At the ML-RPBE level, the (110) surface of Ba2MnIn8Ni3 in Pm-3m shows a DFT-RPBE adsorption energy E_ads of H of -0.3 eV.
According to an ML model of the study of adsorption in HSE06 (starting from r²SCAN+rVV10's structures), the GeIrS(100) surface in P2₁ has an E_ads(O) from HSE06 of 1.3 eV.
At the ML-RPBE level, the Sn₂PtPdZr₂(110) surface in Pm shows a RPBE adsorption energy of COOH of -1.5 eV.
At the ML-DFT (r2SCAN) level, the MoZn₄Mn(101̄0) surface in P6₃mc shows a H adsorption energy (r2SCAN) of -0.7 eV.
According to ML-RPBE, the Ga₃Ni₇Li₂(111) surface in Fmmm has a DFT-RPBE adsorption energy E_ads of O of -0.4 eV.
According to ML-RPBE, the (111) surface of CsRbCl6 in P2/m has a DFT-RPBE adsorption energy E_ads of S of 0.8 eV.
According to ML-RPBE, the ZnGaHf(010) surface in Fdd2 has a DFT-RPBE adsorption energy E_ads of O of -2.0 eV.
At the ML model of the study of adsorption in HSE06 (starting from r²SCAN+rVV10's structures) level, the (2-1-11) surface of Zr12Nb4FeSi3 in P3112 shows an E_ads of CO (HSE06) of -3.4 eV.
At the ML-DFT (r2SCAN) level, the (101) surface of Ca2NiAl4Ge2 in I4/mmm shows an O adsorption energy (r2SCAN) of -2.2 eV.
According to ML-RPBE, the (001) surface of Ti4W8Au3 in I4mm has a DFT-RPBE adsorption energy E_ads of H of 0.0 eV.
At the ML-DFT (r2SCAN) level, the V₂GeTe₃(101) surface in Imm2 shows an E_ads of CH₃ (r2SCAN) of 0.4 eV.
According to an ML model of the study of adsorption in HSE06+D4 (starting from r²SCAN's structures), the (100) surface of W4Ni2C in Fd-3m has an E_ads(H) from HSE06+D4 of -1.1 eV.